Estimates, from a fitted model

Each compound, then its ML-estimated average atomic volume [Å³ per atom]
SrCdP4O12 12.86
BCaH3NiP2S10 18.52
BrSbSnTe2 33.3
Ag6CoO4 14.74
Sc23Tm6 25.9
NaFeF6 13.55
BiRhSm 22.7
IO 23.6
LuNb2BiO8 12.87
MgSnF6 13.50
Rb3Ce0.4Pr0.6Cl6 36.0
Al3Pd8 14.38
Ni15P2 10.80
K3La2Tm3O9 16.81
CuNd2O5Sr 13.97
Cd3O10Te3 13.92
Ge4Ni4Y3 16.91
FeN5O14 13.01
Au3Pt8 15.43
BeCs3F5 21.2
Ta0.04Nb0.96AsO5 (P4/n) 12.73
MnO4RuZn 11.29
TmCuS2O8 12.16
CaCr2P2Se8 23.7
Br5Sb 36.6
KNaNdSe5Ta 28.5
CoHI 18.73
EuLaBr4 31.5
B4C4Si 8.34
Lu0.7Y0.3ZnFeO4 11.95
Mn3BF9 12.75
B5CrFKO11 12.29